Surrogate-model predictions

With ML-HSE06, we obtain for S on N's site next to Y on Ga's site in wurtzite GaN (P63mc) a binding energy for E_F pinned at the valence band's top of -0.15 eV.
With ML-estimated HSE06, we obtain for a substitutional tin impurity at the carbon site next to a substitutional vanadium impurity at the silicon site in 4H-SiC (remark: shallow levels aren't counted) a (+/0) donor level above the valence band of 1.43 eV.